Estimates for ideal, clean interfaces

## cubic Rb2Te (111) deposited on 4H SiC (0001)A
estimated r²SCAN+rVV10 results
ideal work of separation: 1.19 J m-2

## Fm-3m Pb(100) on F-43m BeTe(100)
estimated r²SCAN+rVV10 results
remark: this method failed a lab check: work of separation
ideal work of separation: 0.57 J m-2

## ZnF2 (110)/RuAl (110) interface
estimated r²SCAN+rVV10 results
remark: this method failed a lab check: a work of adhesion's change between two substrates
ideal work of separation: 0.86 J m-2

## I4/mcm Hf2Si(211) on Fm-3m Rh(111)
estimated r²SCAN+rVV10 results
ideal work of separation: 5.22 J m-2

## FeSi-type PdGa (100) deposited on trigonal Co2AlSi2 (11-20)
estimated r²SCAN+rVV10 results
ideal work of separation: 2.51 J m-2

## pyrite-type PdAs2 (110) deposited on tetragonal Sn (110)
estimated r²SCAN+rVV10 results
ideal work of separation: 1.46 J m-2

## trigonal Hf2N2S (0001) deposited on monoclinic V2O5 (001)
estimated r²SCAN+rVV10 results
ideal work of separation: 0.8 J m-2

## F-43m SiGe(110) on P4mm BaTiO3(100)
estimated r²SCAN+rVV10 results
ideal work of separation: 1.07 J m-2

## rhombohedral Ti2O3 (0001) deposited on hexagonal NiAs (10-10)
estimated r²SCAN+rVV10 results
ideal work of separation: 1.85 J m-2

## 3R-CuCrO2 (1-102) deposited on orthorhombic KO (010)
estimated r²SCAN+rVV10 results
ideal work of separation: 0.52 J m-2

## AlF3 (11−20)/Ag (111) interface
estimated r²SCAN+rVV10 results
remark: this method failed a lab check: a work of adhesion's change between two substrates
ideal work of separation: 0.28 J m-2

## zircon-type YVO4 (100) deposited on tetragonal RbN3 (100)
estimated r²SCAN+rVV10 results
ideal work of separation: 0.92 J m-2

## antifluorite K2Te (110) deposited on tetragonal Cu2ZnSiTe4 (001)
estimated r²SCAN+rVV10 results
ideal work of separation: 0.44 J m-2

## Pm-3m HoHg(111) on Im-3m Nb(110)
estimated r²SCAN+rVV10 results
ideal work of separation: 2.84 J m-2

## orthorhombic Sr2PdO3 (101) deposited on orthorhombic GeSe (100)
estimated r²SCAN+rVV10 results
ideal work of separation: 0.83 J m-2

## Fm-3m Ag(110) on Pnma CaZrO3(100)
estimated r²SCAN+rVV10 results
remark: this method failed a lab check: work of separation
ideal work of separation: 0.92 J m-2